# Values estimated by a neural network for known or invented materials

[ML-r²SCAN] monoclinic Zn7Al10Sr6 (C2/m): stiffness coefficient c33 = 93 GPa
[ML-r2SCAN+rVV10] monoclinic CdHgMg2S4 (Cc): stiffness coefficient c33 = 87 GPa
[ML-r²SCAN] ScMg2In3 (Cmmm): stiffness coefficient c33 = 99 GPa
[ML-r²SCAN] tetragonal CaAu2Tm2 (P4/mbm): stiffness coefficient c33 = 89 GPa
[ML-r²SCAN] orthorhombic PdRu4Sc3 (Pmmm): stiffness coefficient c33 = 258 GPa
[ML-r²SCAN] MgAgAu2 (P4/mmm): stiffness coefficient c33 = 132 GPa
[ML-r²SCAN] monoclinic V2Sc3 (C2/m): stiffness coefficient c33 = 109 GPa
[ML-r²SCAN] BaTi2O6 (R3): stiffness coefficient c33 = 122 GPa